Machine-learning estimates, not calculations

## wurtzite AlN, Zn replacing an Al atom beside a Si atom occupying a N site
surrogate HSE06 results
remark: shallow levels aren't counted
energy of the +4/+3 transition above the valence band top: 0.91 eV

## hexagonal GaN, tantalum on the gallium site beside substitutional rhenium on the gallium sublattice
ML-HSE06 results
remark: shallow levels aren't counted
transition level above valence band (+5/+4): 0.02 eV

## Hf0.5Zr0.5O2 in hafnia's polar orthorhombic form, with Hf and Zr in alternate (001) planes, Lu_Zr substitution paired with substitutional tantalum on the zirconium sublattice
ML-predicted HSE06 results
remark: shallow levels aren't counted
energy of the -1/-2 transition above the valence band top: 5.28 eV

## zinc-blende BAs, Na on B's site next to a vacancy of As
ML-predicted HSE06 results
remark: shallow levels aren't counted
thermodynamic +1/0 level above the valence band: 0.32 eV

## monoclinic HfO2 [P21/c], complex of Lu substituting for Hf and the Sn_Hf substitutional defect at nearest-neighbour separation
estimated HSE06 results
remark: shallow levels aren't counted
-1/-3 thermodynamic level (from VBM): 4.73 eV

## cubic Y2O3, Cl occupying one O site with the H interstitial as its nearest neighbour
surrogate HSE06 results
remark: shallow levels aren't counted
0/-1 level, VBM-referenced: 5.36 eV

## hexagonal La2O3 [P-3m1], hafnium in place of one lanthanum atom next to interstitial copper
ML-predicted HSE06 results
remark: shallow levels aren't counted
ε(+2/0) above the valence band maximum: 4.38 eV

## rock-salt MgO, Zr on Mg's site next to interstitial Cl
surrogate HSE06 results
remark: shallow levels aren't counted
E(+1/0) − E_VBM: 5.08 eV